Rough figures, taken from calculations and perturbed at random

[approximate hybrid DFT (HSE06)] wurtzite AlN (P63mc, #186), Be-Ga pair (BeAl–GaAl): binding energy (isolated defects minus complex) for (Be_Al-Ga_Al)⁰ from Be_Al⁰ + Ga_Al⁰ = 0.2 eV
[approximate hybrid DFT (HSE06)] bixbyite Sc2O3, In_i migration, +1 charge state: migration barrier in all three dimensions = 1.06 eV
[approximate DFT (r2SCAN)] TiO2 (P42/mnm), Co migration by the interstitial mechanism, rutile, charge +3 (remark: 1 of the search's elastic bands or relaxations gave no result, which could hide a lower path; The test that the top is a first-order saddle didn't settle; At the highest saddle the closed shell isn't the lowest electronic state; If the spin changes on the way, to 2 unpaired electrons, the barrier in r2SCAN could be as low as 1.09 eV; If the spin changes on the way, to 2 unpaired electrons, the barrier in HSE06 could be as low as 0.88 eV; If the spin changes on the way, to 4 unpaired electrons, the barrier in r2SCAN in the smaller cell could be as low as 1.37 eV): migration energy (E_m) parallel to [0 0 1] = 2.74 eV
[approximate DFT (r2SCAN)] monoclinic HfO2, Fe_i migration, neutral, unpaired electrons: 2: migration barrier within the (1 0 0) plane = 1.72 eV
[approximate hybrid DFT (HSE06)] c-BAs, Be-C pair (BeB–CAs): binding energy (isolated defects minus complex) for Fermi energy at the conduction band edge = 0.21 eV
[approximate hybrid DFT (HSE06)] beta-Ga2O3, C-Ca pair (CO–CaGa): binding energy (isolated defects minus complex) for neutral defects = 2.19 eV
[approximate hybrid DFT (HSE06)] alpha-quartz SiO2 (P3221), Ge on Si's site next to interstitial Cu (remark: the host may rearrange around Ge_Si–Cu_i(-1); the host may rearrange around Cu_i(-1)): binding energy (isolated defects minus complex) for (Ge_Si-Cu_i)⁻¹ from Ge_Si⁰ + Cu_i⁻¹ = 2.09 eV
[approximate hybrid DFT (HSE06)] wurtzite ZnO (P63mc, #186), Ga-Si pair (GaZn–SiZn): binding energy (isolated defects minus complex) for neutral defects = -1.46 eV